Surrogate-model predictions

Q: What does ML-estimated r2SCAN+rVV10 give for I4/mmm MoSi2(110) on Fm-3m ScSe(100)?
A: The separation work is 1.94 J/m^2.

Task: estimate the ML-estimated r2SCAN+rVV10 result for Pnnm PtGe2(010) on Pm-3m ScPt3(100).
Answer: separation work 3.33 J/m^2

Task: estimate the ML-estimated r2SCAN+rVV10 result for a Ni$_3$Sn$_4$(20$\bar{1}$) (C2/m)/PtTe(0001) (R$\bar{3}$m) stack.
Answer: separation work 1.09 J/m^2

Task: estimate the ML-estimated r2SCAN+rVV10 result for Fm-3m Pt(111) on R-3m Sr2NI(10-14) (remark: this method failed a lab check: work of separation).
Answer: separation work 1.55 J/m^2

Q: What does ML-estimated r2SCAN+rVV10 give for a Pd$_2$B(110) (Pnnm)/Ga$_2$AsP(100) (P$\bar{4}$m2) [zincblende (110)] stack (remark: this method failed a lab check: work of separation)?
A: The separation work is 1.52 J/m^2.

Q: What does ML-estimated r2SCAN+rVV10 give for In(101) on Sc-ended ScB2(0001) (aluminium diboride structure) (remark: this method has passed no lab check, and failed one on pairs that react)?
A: The ideal work of separation (W$_{sep}$) is 2.34 J/m^2.

Task: estimate the ML-estimated r2SCAN+rVV10 result for a Cu2ZnGeS4(110)/PbSe(100) stack.
Answer: separation work 0.39 J/m^2

Q: What does ML-estimated r2SCAN+rVV10 give for P63/mmc Tc(10-11) on I-42d CuAlS2(101) (remark: this method failed a lab check: work of separation)?
A: The separation work is 2.3 J/m^2.

Q: What does ML-estimated r2SCAN+rVV10 give for a Ti$_2$N(110) (P4$_2$/mnm)/Ca$_3$AsN(110) (Pnma) stack (remark: this method failed a lab check: work of separation)?
A: The separation work is 2.11 J/m^2.

Task: estimate the ML-estimated r2SCAN+rVV10 result for La(001) on a polar orthorhombic hafnia-structured ZrO$_2$(110) substrate (remark: this method failed a lab check: a work of adhesion's change between two substrates).
Answer: ideal work of separation (W$_{sep}$) 1.79 J/m^2

Q: What does ML-estimated r2SCAN+rVV10 give for a ScAl$_3$(100) (Pm$\bar{3}$m)/HoRh(111) (Pm$\bar{3}$m) stack?
A: The separation work is 3.46 J/m^2.

Q: What does ML-estimated r2SCAN+rVV10 give for Pcca BiGaO3(010) on P2/c YTaO4(001)?
A: The separation work is 0.41 J/m^2.

Q: What does ML-estimated r2SCAN+rVV10 give for an AlP(110) (F$\bar{4}$3m)/ZnSiAs$_2$(110) (I$\bar{4}$2d) stack?
A: The separation work is 2.02 J/m^2.

Task: estimate the ML-estimated r2SCAN+rVV10 result for P-3m1 MgBe2N2(0001) on Fm-3m KCl(110).
Answer: separation work 0.29 J/m^2

Task: estimate the ML-estimated r2SCAN+rVV10 result for I4/mmm In(001) on Pm-3m Ni3Si(100).
Answer: separation work 3.39 J/m^2

Q: What does ML-estimated r2SCAN+rVV10 give for a PtCoO$_2$(01$\bar{1}$2) (R$\bar{3}$m)/FeCo(110) (Pm$\bar{3}$m) stack?
A: The separation work is 3.19 J/m^2.